Estimated by a model fitted to DFT

barium stannate (100) (Pm-3m)/LaOS(201) (Cmce) | ML-estimated r²SCAN+rVV10 | work of separation 1.7 J/m²
Ti₅Al₂C₃(0001) (R-3m)/YRh₂(100) (Fd-3m) | ML-estimated r²SCAN+rVV10 | work of separation 4.03 J/m²
holmium monotelluride (100) (Fm-3m)/indium oxyfluoride (011) (Fddd) | ML-estimated r²SCAN+rVV10 (remark: this method failed a lab check: work of separation) | work of separation 1.79 J/m²
copper aluminum ditelluride (110) (I-42d)/cesium hexachloroplatinate (100) (Fm-3m) | ML-estimated r²SCAN+rVV10 | work of separation 0.15 J/m²
CaO₂H₂(0001) (P-3m1)/LaOS(111) (Cmce) | ML-estimated r²SCAN+rVV10 | work of separation 0.6 J/m²
actinium(100) (Fm-3m)/Nb₃Au(100) (Pm-3n) | ML-estimated r²SCAN+rVV10 | work of separation 2.66 J/m²
F-43m ZnSe(110) on I4/mmm OsAl2(001) | ML-estimated r²SCAN+rVV10 | work of separation 1.1 J/m²
rubidium fluoride (100) (Fm-3m)/gallium phosphide (110) (F-43m) | ML-estimated r²SCAN+rVV10 | work of separation 0.23 J/m²
hafnium ditelluride (0001) (P-3m1)/LiPd(10-11) (P-6m2) | ML-estimated r²SCAN+rVV10 | work of separation 1.15 J/m²
LiTl(100) (Pm-3m)/vanadium(110) (Im-3m) | ML-estimated r²SCAN+rVV10 | work of separation 2.48 J/m²
P21/c MoO2(10-1) on P6/mmm La10Si8O3(10-10) | ML-estimated r²SCAN+rVV10 | work of separation 2.14 J/m²
RbTbSe₂(0001) (R-3m)/antimony telluride (0001) (R-3m) | ML-estimated r²SCAN+rVV10 | work of separation 0.29 J/m²